Estimates for ideal, clean interfaces

When P63/mcm Ti5Si3(0001) on I4/mmm Pa(101) is calculated with ML-predicted r2SCAN+rVV10, the work of separation is 3.41 J/m².
When the CoSi(100) (P2_13)/PbSe(100) (Fm-3m) interface is calculated with ML-predicted r2SCAN+rVV10 (remark: this method failed a lab check: work of separation), the work of separation is 1.41 J/m².
When the LiPb(11-20) (R-3m)/SrGa4(101) (I4/mmm) interface is calculated with ML-predicted r2SCAN+rVV10, the work of separation is 1.15 J/m².
When the Zr3Al3C5(0001) (P6_3/mmc)/TiRu(111) (Pm-3m) interface is calculated with ML-predicted r2SCAN+rVV10, the work of separation is 3.47 J/m².
When Nb(110) on Ta3N5(011) (pseudobrookite structure) is calculated with ML-predicted r2SCAN+rVV10 (remark: this method failed its lab check), the work of separation is 2.76 J/m².
We ran ML-predicted r2SCAN+rVV10 on Fm-3m Au(100) on Fm-3m Ni(110) and found that its work of separation is 3.29 J/m².
When the Na3PaF8(110) (I4/mmm)/LiBr(110) (Fm-3m) interface is calculated with ML-predicted r2SCAN+rVV10, the work of separation is 0.3 J/m².
We ran ML-predicted r2SCAN+rVV10 on P4/nmm BiOF(001) on P-4m2 AlInAs2(001) [zincblende (100)] and found that its work of separation is 0.44 J/m².
When the LaSn3(110) (Pm-3m)/CaAl4O7(11-1) (C2/c) interface is calculated with ML-predicted r2SCAN+rVV10 (remark: this method failed a lab check: work of separation), the work of separation is 1.4 J/m².
We ran ML-predicted r2SCAN+rVV10 on the Ni3Sn4(001) (C2/m)/Sb2Te2Se(0001) (R-3m) interface (remark: this method failed a lab check: work of separation) and found that its work of separation is 0.63 J/m².
When the TaAs(103) (I4_1md)/Pd3Te2(021) (Cmcm) interface is calculated with ML-predicted r2SCAN+rVV10, the work of separation is 1.87 J/m².
We ran ML-predicted r2SCAN+rVV10 on P4/nmm ZrSiSe(001) on P63/mmc Tl(10-10) and found that its work of separation is 0.57 J/m².
When the Mo(110) (Im-3m)/Nb3Au(111) (Pm-3n) interface is calculated with ML-predicted r2SCAN+rVV10, the work of separation is 4.41 J/m².
When Fm-3m K2S(111) on Fm-3m ThO2(111) is calculated with ML-predicted r2SCAN+rVV10, the work of separation is 0.26 J/m².
We ran ML-predicted r2SCAN+rVV10 on the ScSe(100) (Fm-3m)/SnF3(100) (Fm-3m) interface (remark: this method failed a lab check: work of separation) and found that its work of separation is 0.9 J/m².
When the Zr5Te4(100) (I4/m)/GdGaO3(001) (Pnma) interface is calculated with ML-predicted r2SCAN+rVV10 (remark: this method failed a lab check: work of separation), the work of separation is 1.26 J/m².
We ran ML-predicted r2SCAN+rVV10 on the ZrMo2(110) (Fd-3m)/Sr3V2O8(01-12) (R-3m) interface (remark: this method failed a lab check: work of separation) and found that its work of separation is 1.68 J/m².
We ran ML-predicted r2SCAN+rVV10 on the TiPtSn(110) (F-43m)/HfSiO4(100) (I4_1/amd) interface and found that its work of separation is 1.52 J/m².
We ran ML-predicted r2SCAN+rVV10 on the TlAgTe(001) (Pnma)/Na3As(10-10) (P6_3/mmc) interface and found that its work of separation is 0.8 J/m².
When the Pt2Ge(10-11) (P-62m)/TiC(100) (Fm-3m) interface is calculated with ML-predicted r2SCAN+rVV10, the work of separation is 2.61 J/m².
When the Ti2N(111) (P4_2/mnm)/Al(111) (Fm-3m) interface is calculated with ML-predicted r2SCAN+rVV10, the work of separation is 3 J/m².
We ran ML-predicted r2SCAN+rVV10 on the MoTe2(001) (P2_1/m)/KErS2(10-14) (R-3m) interface (remark: this method failed a lab check: work of separation) and found that its work of separation is 0.32 J/m².
We ran ML-predicted r2SCAN+rVV10 on Fd-3m Bi2Ru2O7(111) on R-3 BiI3(0001) (remark: this method failed a lab check: work of separation) and found that its work of separation is 0.57 J/m².
When the InBi(102) (P4/nmm)/AlN(11-20) (P6_3mc) interface is calculated with ML-predicted r2SCAN+rVV10 (remark: this method failed a lab check: work of separation), the work of separation is 0.74 J/m².
When the NaCl(110) (Fm-3m)/ZnSnF6(01-12) (R-3) interface is calculated with ML-predicted r2SCAN+rVV10, the work of separation is 0.6 J/m².
We ran ML-predicted r2SCAN+rVV10 on the Ga(111) (Cmce)/IrGe(001) (Pnma) interface and found that its work of separation is 2.22 J/m².
We ran ML-predicted r2SCAN+rVV10 on the CoSn2(101) (I4/mcm)/YB2(10-10) (P6/mmm) interface and found that its work of separation is 2.79 J/m².
We ran ML-predicted r2SCAN+rVV10 on the YSF(0001) (P6_3/mmc)/Ge(111) (Fd-3m) interface and found that its work of separation is 0.74 J/m².
When the Cr3Si(100) (Pm-3n)/ScNiSb(100) (F-43m) interface is calculated with ML-predicted r2SCAN+rVV10 (remark: this method failed a lab check: work of separation), the work of separation is 3.26 J/m².
When the Mo3Si(100) (Pm-3n)/Tl2PtCl6(100) (Fm-3m) interface is calculated with ML-predicted r2SCAN+rVV10 (remark: this method failed a lab check: work of separation), the work of separation is 1.63 J/m².
We ran ML-predicted r2SCAN+rVV10 on the CaSnO3(01-12) (R-3)/SiC(111)A (F-43m) interface and found that its work of separation is 2.93 J/m².
When Fd-3m C(110) on R-3m KSmS2(0001) is calculated with ML-predicted r2SCAN+rVV10, the work of separation is 0.39 J/m².